These notes report only estimates from a machine-learned model of what the named methods would give, not calculations or measurements. Some random noise has been added.

In ML-r2SCAN, the relaxed separation work associated with Rh(111) deposited over Zr at 0.25 monolayer coverage on LiTaO3(10-10) (lithium niobate structure) (remark: not checked against measurements) is 1.95 J/m2.
The ML-r2SCAN prediction for the relaxed film-substrate work of separation of the Pt(111)-on-Al2O3(0001) (corundum structure) interface carrying a sheet density of 3.8e14 N atoms per cm² (remark: not checked against measurements) is 0.6 J/m².
Evaluating the defect binding energy (pair and separate parts all uncharged, positive means bound) for a single Cr interstitial paired with the vanadium-on-Si substitution at nearest-neighbour distance in 3C-SiC with ML-HSE06 gives 2.04 eV.
Estimated best-site segregation energy for the YGa6 (relaxed from COD 1523759)/Si(001) heterointerface hosting an extra Cl atom between lattice sites (remark: an idealized interface) (ML-r2SCAN): -2.1 eV.
